# Estimates from a network trained on simulations for possibly hypothetical materials (not simulated directly)

At the ML-r2SCAN with HSE06 band edges level, gallium on the bismuth site (GaBi) in Bi3Ga5O12 [#230] (in the growth environment that most promotes this defect) (remark: further charges may be stable) shows a defect formation energy with EF halfway between the VBM and CBM of 1.74 eV.